ordered Sr0.5Ca0.5Zn (Amm2); ML-DFT-r2SCAN; shear modulus G 11.8 GPa
F7 Sn1 Y1 (P21/c); ML-DFT-HSE06; predicted E_gap 7.68 eV
non-crystalline Sn20.5Lu10.1Ga5.4O64.1; ML-r2SCAN with HSE06's shift (remark: a learned potential made the glass; this method failed a lab check); predicted E_Tauc 2.90 eV
B1 Nb1 O4 (Pnc2); ML-DFT-HSE06; electronic contribution to the dielectric constant 4.43
Rb6O2Se (P31m); ML-r2SCAN+rVV10; E_form -1.14 eV/atom
non-crystalline Mg22.4Hf18.4O59.2; ML-DFT-r2SCAN (remark: a learned potential made the glass); static dielectric constant 15.1
AgVWO6 (Cc); ML-DFT-r2SCAN; ion-clamped dielectric constant (r²SCAN) 5.96
germanium(IV) sulfide (I-42d), H in an interstitial position; an ML model of the study of a defect (r2SCAN, against HSE06's band edges) (remark: further charges may be stable); ΔE_f of the defect at midgap under optimal growth conditions for its formation 1.37 eV
Pb2 S4 Zr1 (Pbam); ML-r2SCAN+rVV10; shear modulus G 18.7 GPa
Pd3Co8Sn5 (I4/mmm), (001) surface; ML-DFT-r2SCAN; r²SCAN ΔE_ads(H) 0.01 eV
amorphous Al0.49Ta0.35Y0.16O1.85; ML-r2SCAN with HSE06's shift (remark: a learned potential made the glass; this method failed a lab check); predicted E_Tauc 5.02 eV
In2Ga (I4/mcm), (111) surface; ML-DFT-r2SCAN; work function 4.00 eV
RbZr2Sb8BrO27 (P-1); ML-DFT-r2SCAN; electron band mass 0.68 m_e
LiBaP3O9 (Pnma); ML-r2SCAN+rVV10; predicted E_gap 6.33 eV
Bi1 Mg2 O6 V1 (Cmc21), Bi-on-Mg antisite; ML-r2SCAN with HSE06 band edges (remark: further charges may be stable); charge-state transition level (0/1−) referenced to the VBM 4.08 eV
CuCrAu4·3H2O (Cc); ML-DFT-HSE06; predicted E_gap 1.18 eV